- In0.25Ga0.75As0.4375P0.5625/Ga0.8125Al0.1875As, pseudomorphic on Al0.4375Ga0.5625P(001): ML-HSE06 + spin-orbit coupling (remark: this method failed a lab check) electron barrier from the first layer into the second 0.0 eV
- Zn0.4375Cd0.5625Se/AlSb on Zn0.875Cd0.125Se(001): ML-HSE06 + spin-orbit coupling (remark: this method failed a lab check) electron barrier from the first layer into the second 0.6 eV
- Ga0.5In0.5As/Ga0.8125In0.1875P, pseudomorphic on GaAs(001): ML-HSE06 + spin-orbit coupling (remark: this method failed a lab check) electron barrier from the first layer into the second 0.6 eV
- GaAs/In0.3125Ga0.6875As0.6875Sb0.3125, pseudomorphic on InP(001): ML-HSE06 + spin-orbit coupling (remark: this method failed a lab check) electron barrier from the first layer into the second 0.0 eV